Estimates, from a fitted model

Columns: ML-estimated band gap energy [eV]; ML-estimated θ_D [K]; ML-estimated volume per atom [Å³]; ML-estimated point of fusion [K]
Sr$_{0.98}$Nd$_{0.02}$SnO$_{3}$ = 4.40, 502, 13.2, 2200
Li10Zn4Si4S17 = 4.03, 373, 19.1, 1255
AgCu$_{2}$AsS$_{4}$ = 1.48, 275, 19.6, 930
Zn0.01Ba0.99SnS2 = 2.34, 197, 29, 1266
AgMnAsS$_{3}$ = 1.96, 219, 21, 936
GaNa$_{3}$N$_{2}$ = 1.73, 432, 14.4, 1077
EuS$_{0.96}$In$_{0.04}$ = 1.62, 265, 27, 2190
CoYSeO = 0.97, 265, 16.7, 1695